A fitted model's guesses for materials that may not exist (not simulated directly).

ML-r²SCAN with HSE06 band edges predicts that a native tantalum interstitial (Ta_i) in M-type HoO4Ta (remark: further charges may be stable; 4f levels left out) has an E(-/0) - E_VBM of 4.70 eV.
ML-r²SCAN with HSE06 band edges predicts that Nb on Si's site in Ti2Pt2SnSi in Pm (remark: further charges may be stable) has an E(-/0) - E_VBM of 1.03 eV.